Rough figures, taken from calculations and perturbed at random.

For a vacancy of O next to a vacancy of O in cubic Sc2O3 (Ia-3), the approximate r²SCAN transition level above valence band (+3/+2) is 2.79 eV.
For O on N's site next to a vacancy of B in BN (F-43m), the transition level above valence band (0/-1) expected from approximate PBE0 is about 2.5 eV.
Turning to an aluminum–tantalum defect pair (Al_Hf–Ta_Hf) in HfZrO4 (Pc, No. 7, alloy in an ordered configuration), the approximate r²SCAN transition level above valence band (+1/0) amounts to 0.55 eV.
The transition level above valence band (+1/0) obtained with approximate PBE0 for Hf on Ga's site next to Zn on Ga's site in beta-Ga2O3 (C2/m) is about 0.91 eV.
The predicted transition level above valence band (+2/0) for Mg on Al's site next to a vacancy of Al in wurtzite AlN (P63mc) (remark: Mg_Al–v_Al(+2) can rearrange into a lower defect; the host may rearrange around Mg_Al–v_Al(+2); Mg_Al–v_Al can rearrange into a lower defect), using approximate HSE06, is 0.3 eV.
For a calcium–chlorine defect pair (Ca_Al–Cl_O) in corundum (Al2O3), approximate HSE06 gives the transition level above valence band (+2/+1) as 0.3 eV.
The approximate r²SCAN data give the transition level above valence band (+1/0) for C on O's site next to interstitial F in monoclinic HfO2 (P21/c) (remark: C_O–F_i(+1) can rearrange into a lower defect; C_O–F_i can rearrange into a lower defect) as 2.49 eV.
Checked the approximate HSE06 transition level above valence band (0/-1) for a copper–nitrogen defect pair (Cu_Ga–N_As) in zinc-blende GaAs (F-43m, No. 216) and got about -0.15 eV.
